Estimates, from a fitted model

For each compound: ML-estimated longitudinal velocity [km/sec]; ML-estimated melting point [K]; ML-estimated θ_D [K]; ML-estimated enthalpy of formation [eV/atom]
Ge$_{3}$S | 3.91 836 259 -0.19
CuOSbSi | 4.12 1047 248 -0.77
FeHfMo (P6$_{3}$/mmc, hexagonal) | 4.80 1961 315 -0.21
LuNi$_{0.9}$Co$_{0.1}$Sb | 4.46 1704 312 -0.9
InSiTe | 3.44 969 198 -0.27
MoPd$_{3}$ | 5.3 1708 354 -0.08
Mg4Te3S | 4.12 1467 218 -1.2
CrGeNi$_{3}$ | 5.5 1396 365 -0.22
EuFe$_{2}$As$_{1.81}$P$_{0.19}$ | 3.94 1421 250 -0.69
Tl2.93Ag0.07SbSe4 | 2.12 683 119 -0.29
Cr$_{2}$O$_{4}$Pd | 6.7 1999 473 -1.9
Cu$_{3}$GaSe$_{3}$ | 3.89 1166 241 -0.42
Ce4Sc3Ag3Se6Te6 | 3.56 1516 200 -1.5
Al$_{3}$Co$_{2}$N$_{5}$ | 8.5 1878 632 -0.9
Mg$_{2}$Si$_{0.39}$Sn$_{0.588}$Ge$_{0.012}$Bi$_{0.01}$ | 5.7 1155 408 -0.26